Approximate values: calculated results with some random noise added.

Approximate HSE06 | N on O's site next to a vacancy of In in bixbyite In2O3 (Ia-3) | complex binding energy (positive if bound) for neutral defects | about 3.78 eV
The conduction band offset of K$_{0.5}$Ag$_{0.5}$SbO$_3$ with respect to PbTi$_{0.25}$Ge$_{0.75}$O$_3$ obtained with approximate dielectric-dependent hybrid with spin–orbit coupling for a PbTi$_{0.25}$Ge$_{0.75}$O$_3$/K$_{0.5}$Ag$_{0.5}$SbO$_3$ heterostructure, (001) orientation, at the in-plane lattice constant of PbTi$_{0.25}$Ge$_{0.75}$O$_3$ (remark: this method failed a lab check: barrier for electrons) is about -1.9 eV.
Property: upper-bound estimate of the three-dimensional migration energy barrier; system: S$_{\mathrm{i}}$ diffusion in orthorhombic yttrium fluoride (Pnma, q=-2); approximate r²SCAN value: about 1.57 eV.
The approximate HSE06 data give the complex binding energy (positive if bound) for neutral defects for a Ga–In defect pair (GaZn–InZn) in zincite (zinc oxide) as 0.0 eV.
The value we adopt for the approximate r2SCAN+rVV10 with HSE06 band edges conduction band offset of Sb$_2$Te$_3$ with respect to ZnSb of a rhombohedral Sb$_2$Te$_3$(0001)/orthorhombic ZnSb(001) heterostructure is -0.06 eV.
When Nb in Al at 500 K is treated with approximate r²SCAN, the ΔE$_{seg}$ (deepest site) is about -0.5 eV.
Q: What is the approximate r²SCAN W$_{sep}$ (unrelaxed) for a MnW gate on a-ZrO$_2$ (remark: a learned potential made the glass)? A: about 3.31 J m-2.
For the metastable (-1/-2) double acceptor level above the valence band of a F–Zn defect pair (FO–ZnAl) in corundum (alumina), approximate HSE06 yields about 7.04 eV.
The approximate HSE06 number for the conduction band offset of In$_{0.5}$Ga$_{0.5}$As with respect to InP of the In$_{0.5}$Ga$_{0.5}$As/InP(001) heterojunction is about -0.4 eV.
If you need the interface segregation energy E$_{seg}$ with respect to bulk Ge for substitutional Al on Ge or Si sites at the Ge/Si(001) interface (1.69 × 10¹⁴ atoms per square centimeter), approximate r²SCAN gives 0.1 eV.
If you need the E$_{seg}$ (relative to bulk GaAs) for Bi substituting for As at the Al$_{0.5}$Ga$_{0.5}$As/GaAs(001) heterointerface (1.56 × 10¹⁴ atoms per square centimeter), approximate HSE06 gives about 0.00 eV.
The entry for a S–vacancy defect pair (SAs–VAs) in zincblende gallium arsenide (remark: S_As–v_As(-1) can rearrange into a lower defect; the host may rearrange around S_As–v_As(-1); S_As–v_As can rearrange into a lower defect; v_As can rearrange into a lower defect) records the approximate HSE06 complex binding energy (positive if bound) for S$_{\mathrm{As}}$ (q = +1) + V$_{\mathrm{As}}$ (q = -1) + e⁻ ⇌ (S$_{\mathrm{As}}$–V$_{\mathrm{As}}$) (q = -1) as about 0.52 eV.
As for a N–N defect pair (NO–NO) in wurtzite zinc oxide, the complex binding energy (positive if bound) for neutral defects with approximate HSE06 comes out at 0.39 eV.
The approximate r²SCAN number for the metastable (-1/-2) double acceptor level above the valence band of a F–La defect pair (FO–LaHf) in ferroelectric orthorhombic hafnium oxide is 4.91 eV.
With exchange and correlation described by approximate r²SCAN, the interface segregation energy E$_{seg}$ with respect to bulk Si for Zn substituting for Si at the interface between GaP and the Si(001) substrate (0.84 × 10¹⁴ atoms per square centimeter) is -1.3 eV.
Evaluating the partitioning energy (bulk In$_{0.5}$Al$_{0.5}$P minus bulk In$_{0.5}$Ga$_{0.5}$P) for S in place of P at the interface of In0.5Al0.5P on In0.5Ga0.5P(001) (1.55×10¹⁴ per cm²) with approximate HSE06 gives 0.00 eV.
